Rough figures, taken from calculations and perturbed at random.

With approximate r²SCAN, the migration barrier (along [0 1 0]) for Hf$_\text{i}$ diffusion in orthorhombic yttrium(III) fluoride (+4 charge state) (remark: The lowest form's or the saddle's largest moves, in the smaller cell and then in HSE06, add up to over 0.8 Å, so HSE06's value is less sure) is 1.44 eV.
Evaluating the migration barrier (in all three dimensions) for diffusion of the O$_\text{Si}$-V$_\text{Si}$ complex in 3C-carborundum (-2 charge state, unpaired electrons: 2) (remark: If the spin changes on the way, to 0 unpaired electrons, the barrier in r2SCAN could be as low as 6.79 eV; If the spin changes on the way, to 0 unpaired electrons, the barrier in HSE06 could be as low as 6.85 eV; In r2SCAN, in the smaller cell, this record's own spin lies at only 7.41 eV at the highest saddle of the path with 0 unpaired electrons) with approximate r²SCAN gives 7.7 eV.
What does approximate r²SCAN give for the migration barrier (within the (0 0 1) plane) of diffusion of the Ga$_\text{Y}$-V$_\text{Y}$ complex in rhombohedral yttrium oxide fluoride (-3 charge state)? about 2.4 eV.
Q: What is the approximate r²SCAN migration barrier (along [0 0 1]) for Na$_\text{i}$ diffusion in rutile titanium(IV) oxide (+1 charge state)? A: 0.18 eV.
Property: migration barrier (within the (0 0 1) plane); system: diffusion of the Al$_\text{Si}$-V$_\text{Si}$ complex in 4H-carborundum (-1 charge state, unpaired electrons: 2); approximate r²SCAN value: about 5.24 eV.
Approximate r²SCAN puts the migration barrier (along [0 0 1]) for F migration by the interstitial mechanism in Ru (P63/mmc, hcp) at about 0.5 eV.
Within approximate r²SCAN, the migration barrier (in all three dimensions) for Al migration by the interstitial mechanism in InP (F-43m, zinc-blende, charge +1) comes to about 0.27 eV.
At the approximate HSE level, the migration barrier (in all three dimensions) for H$_\text{i}$ diffusion in orthorhombic yttrium(III) fluoride (-1 charge state) is about 0.71 eV.
The approximate r²SCAN functional places the migration barrier (within the (0 0 1) plane) for Sc migration by the vacancy mechanism in BeO (P63mc, wurtzite, on Be's site, paired with a vacancy of Be, charge -1) at 2.3 eV.
The migration barrier (along [0 0 1]) obtained with approximate r²SCAN for S$_\text{i}$ diffusion in β-trisilicon tetranitride (neutral) is 1.1 eV.
Approximate HSE puts the migration barrier (along [0 1 0]) for B$_\text{i}$ diffusion in zircon-type hafnium(IV) silicate (-1 charge state) at about 1.0 eV.
For As$_\text{i}$ diffusion in GaN (gallium mononitride) (-1 charge state) (remark: In r2SCAN a form with the displaced host atom further from the guest, or the host further rearranged, lies up to 0.3 eV below the lowest compact form), the migration barrier (within the (0 0 1) plane) expected from approximate HSE is about 2.01 eV.
Approximate r²SCAN | diffusion of the C$_\text{O}$-V$_\text{O}$ complex in ZnO (zinc monoxide) (neutral) | migration barrier (in all three dimensions) | about 2.52 eV
Approximate HSE predicts the migration barrier (in all three dimensions) for Pd$_\text{i}$ diffusion in zinc-blende boron nitride (neutral) to be 1.96 eV.
If approximate HSE is used for He$_\text{i}$ diffusion in bixbyite diindium trioxide (neutral), the resulting migration barrier (in all three dimensions) is about 0.75 eV.
For B$_\text{i}$ diffusion in W (wolfram), approximate r²SCAN gives the migration barrier (in all three dimensions) as 1.50 eV.
